orthorhombic ordered LiMg0.5Zn0.5F3 (space group P2_12_12_1) | ML-DFT (r2SCAN) | predicted least direct gap with spin-orbit coupling: 6.6 eV
monoclinic Ta8CuAgC6 (space group Cm) | ML-DFT (r2SCAN) | states at Fermi level: 0.30 per eV per atom
hexagonal La3ScN4 (space group P6_3/mmc) | ML-DFT (r2SCAN) | density: 6.2 g/cm³
orthorhombic C12H12NaO12Y (space group C222_1) | ML-r2SCAN+rVV10 | net moment: 0.00 μB per atom